Calculated results with some random noise added

When Ca on Al's site next to Hf on Al's site in wurtzite AlN (space group P63mc) is calculated with approximate hybrid DFT (HSE06), the (0/-) defect level above the top of the valence band is 4.92 eV. We ran approximate hybrid DFT (HSE06) on a Mo atom occupying an In lattice site complexed with H at an interstitial site in bixbyite indium oxide (space group Ia-3) and found that its (3+/2+) defect level above the top of the valence band is 1.6 eV. When an In atom occupying a Ga lattice site complexed with the Ga vacancy in wurtzite gallium nitride (space group P63mc) is calculated with approximate hybrid DFT (HSE06) (remark: In_Ga–v_Ga can rearrange into a lower defect), the (-/2-) defect level above the top of the valence band is 2.33 eV. When Al at a substitutional site in cubic diamond (carbon) is calculated with approximate hybrid DFT (HSE06), the (0/-) defect level above the top of the valence band is 1.36 eV. We ran approximate hybrid DFT (HSE06) on S at a substitutional site complexed with Ni at an interstitial site in diamond cubic silicon (space group Fd-3m) (remark: S_Si–Ni_i(-1) has rearranged away from the named sites) and found that its (0/-) defect level above the top of the valence band is 1.14 eV. We ran approximate hybrid DFT (HSE06) on Ga on Si's site next to N on O's site in alpha-quartz SiO2 (space group P3221) and found that its (-/2-) defect level above the top of the valence band is 5.28 eV. When a Ga atom occupying a Hf lattice site in ordered Hf0.5Zr0.5O2 (space group Pc) (ordered alloy) is calculated with approximate hybrid DFT (HSE06) (remark: the host may rearrange around Ga_Hf(+1)), the (+/0) defect level above the top of the valence band is 0.92 eV. We ran approximate hybrid DFT (HSE06) on a Li atom occupying a Ga lattice site complexed with a N atom occupying an O lattice site in beta-gallium oxide and found that its (2-/3-) defect level above the top of the valence band is 3.99 eV.